Estimates for ideal, clean interfaces

compound, functional, remark, result
LuNiSb(110) (F-43m) on CuPN₂(101) (I-42d), surrogate r²SCAN+rVV10, -, work of separation (WoS) 2.6 J/m^2
Al₃Sc(111)/ZnF₂(110) (rutile type), surrogate r²SCAN+rVV10, this method failed a lab check: a work of adhesion's change between two substrates, interfacial cleavage energy 0.97 J/m^2
BaGeF₆(11-20) (R-3m) on Ca₄Bi₂O(001) (I4/mmm), surrogate r²SCAN+rVV10, -, work of separation (WoS) 0.49 J/m^2
Hf₃AlN(001) (Cmcm) on ThTe(110) (Pm-3m), surrogate r²SCAN+rVV10, -, work of separation (WoS) 2.08 J/m^2
GaAs(100) (F-43m) on CaF₂(110) (Fm-3m), surrogate r²SCAN+rVV10, -, work of separation (WoS) 0.63 J/m^2
Er(10-11) (P6₃/mmc) on LaZn(110) (Pm-3m), surrogate r²SCAN+rVV10, -, work of separation (WoS) 2.05 J/m^2
CdSnP₂(100) (I-42d) on PtP₂(100) (Pa-3), surrogate r²SCAN+rVV10, -, work of separation (WoS) 1.42 J/m^2
CuAu(101) (P4/mmm) on RuB₂(001) (Pmmn), surrogate r²SCAN+rVV10, -, work of separation (WoS) 3.1 J/m^2